Learned estimates of DFT results for materials that may not exist

| Formula | Symmetry | Method | Surface energy γ [J m⁻²] |
|---|---|---|---|
| Sr2MnSbO6(001) surface | #87 | ML-DFT (r2SCAN) | 1.30 |